Output of a DFT surrogate for known or invented materials (not first-principles results).

[ML-r2SCAN+rVV10 with HSE06 band edges] orthorhombic hafnium monosilicide (210) on a cubic indium antimonide (110) substrate (remark: this method failed a lab check): ΦBn = -0.24 eV
[ML-r2SCAN+rVV10 with HSE06 band edges] orthorhombic dimolybdenum carbide (010) on a cubic lanthanum phosphide (100) substrate (remark: this method failed a lab check): ΦBn = -0.42 eV
[ML-r2SCAN+rVV10 with HSE06 band edges] hexagonal Ta2AlC(0001) on a tetragonal CaGeN2(110) substrate, fit 2 (remark: this method failed a lab check): ΦBn = 1.53 eV
[ML-r2SCAN+rVV10 with HSE06 band edges] cubic Ti3InN(110) on a monoclinic antimony selenide (010) substrate (remark: this method failed a lab check): ΦBn = 0.89 eV